Formula, Symmetry, Case, Theory, Result
MnYSbO₆, "Pbcn, orthorhombic", calculated at 300 K, ML-r2SCAN+U, isotopically pure lattice thermal conductivity 9.7 W/(m K)
LuWB₄, "Pbam, orthorhombic", temperature: 300, ML-r²SCAN, mean lattice thermal conductivity with one isotope of each element at 300 K by the Boltzmann equation in r2SCAN 36 W/(m K)
Ga2SeS, P321, at 300 K, ML-r2SCAN+rVV10, isotopically pure lattice thermal conductivity 13.9 W/(m K)
Mg8Sb4Br3Cl, R-3m, at 300 K, ML-r2SCAN+rVV10, isotopically pure lattice thermal conductivity 0.95 W/(m K)
CaB3CO4, Cm, -, ML-r²SCAN, mean lattice thermal conductivity with one isotope of each element at 300 K by the Boltzmann equation in r2SCAN 8.4 W/(m K)
CoRhIrS₄, "Imma, orthorhombic", calculated at 300 K, ML-r²SCAN, isotopically pure lattice thermal conductivity 27.1 W/(m K)
Cs₅SnP₃, "P2₁/c, monoclinic", temperature: 300, ML-r2SCAN+rVV10, mean lattice thermal conductivity with one isotope of each element at 300 K by the Boltzmann equation in r2SCAN 0.307 W/(m K)
Al₂Te₃, "Imm2, orthorhombic", calculated at 300 K, ML-r2SCAN+rVV10, isotopically pure lattice thermal conductivity 5.5 W/(m K)
La₂SnCl₂, "R3̄m, rhombohedral", temperature: 300, ML-r2SCAN+rVV10, mean lattice thermal conductivity with one isotope of each element at 300 K by the Boltzmann equation in r2SCAN 3.6 W/(m K)
Ba₂Nd₂Ga₆B₁₀O₂₉, "R3, rhombohedral", calculated at 300 K, ML-r²SCAN, isotopically pure lattice thermal conductivity 3.07 W/(m K)
BeZn₂InP₃, "P6₃mc, hexagonal", -, ML-r²SCAN, mean lattice thermal conductivity with one isotope of each element at 300 K by the Boltzmann equation in r2SCAN 6.8 W/(m K)
SrGa₂O₄, "I4̄, tetragonal", -, ML-r²SCAN, mean lattice thermal conductivity with one isotope of each element at 300 K by the Boltzmann equation in r2SCAN 2.00 W/(m K)